# Approximate values from a learned model (not first-principles results)

compound  symmetry  system  theory  surface energy [J/m²]
Zn15HgCd8Te8Se16  P1  (11-1) surface  ML-r2SCAN  0.33
Mn3Ni intermetallic  Pmmn, #59  (012) slab  ML-r2SCAN  1.86
Sr2ZnO3  C2/c  (111) surface  ML-r²SCAN+rVV10  1.06
SbSi  P4/nmm  (101) surface  ML-r2SCAN  0.34